Approximate values: calculated results with some random noise added.

For the lowest energy found at a separation of 4.28 Å relative to the nearest-neighbor pair (charge state +1) for the Mg_In-V_O associate in bixbyite In2O3 (#206), the approximate DFT (r2SCAN) value is about 0.23 eV.
If approximate DFT (r2SCAN) is used for the F_O-N_O associate in monoclinic ZrO2, the resulting lowest energy found at a separation of 4.05 Å relative to the nearest-neighbor pair (charge state 0) is 0.1 eV.
Question: For the Zr_Sc-Zr_Sc associate in C-type Sc2O3, what is the lowest energy found at a separation of 4.92 Å relative to the nearest-neighbor pair (charge state +2) in approximate DFT (r2SCAN)? Answer: -0.06 eV.
In approximate DFT (r2SCAN), the lowest energy found at a separation of 4.41 Å relative to the nearest-neighbor pair (charge state -2) associated with F on O's site next to a vacancy of Sc in cubic Sc2O3 (Ia-3) is 0.4 eV.
Result for a vacancy of O next to a vacancy of Sr in tetragonal SrTiO3 (I4/mcm) (remark: sensitive to the host's soft mode; the perfect host can distort, which the reference lacks), approximate DFT (r2SCAN) level, lowest energy found at a separation of 4.84 Å relative to the nearest-neighbor pair (charge state 0): -0.24 eV.
Modelling N on O's site next to Y on Zr's site in monoclinic ZrO2 (P21/c) with approximate DFT (r2SCAN), one finds that the lowest energy found at a separation of 4.27 Å relative to the nearest-neighbor pair (charge state -2) is about -0.11 eV.
